Estimates, from a fitted model

Each compound, then its ML-estimated C12 [gigapascals]
SrLiF3 is 42
Mo3Sb6.7Te0.3 is 75
Ir0.38Os0.62 is 230
Sr4Pt is 15
Cr2Pt is 130
ordered Cs0.5Li0.5Cl is 12
Rb2AgBiCl6 (space group Fm-3m) is 21
Ga0.95Al0.05AsO4 is 22